Values estimated by a neural network for real and hypothetical materials (not first-principles results)

ML-r²SCAN+U run on Be2CrNbO6 (P63/mmc), (10-10) surface, from the bulk band edges finished: electron affinity = 4.23 eV
ML-r²SCAN+U run on Lu2O5Pd (C2/c), at 300 kelvin finished: median heat-carrier speed = 2.60 km s⁻¹